Machine-learning estimates, not calculations

CdTe in F-43m, Ti migration by the vacancy mechanism, zinc-blende, on Cd's site, paired with a vacancy of Cd, charge 0 by ML-estimated r2SCAN meta-GGA → migration barrier 1.36 eV
baddeleyite (ZrO2), Cu_i–La_Zr complex by ML-HSE06 hybrid DFT (remark: shallow levels aren't counted) → donor level (0/+1) above Ev 2.54 eV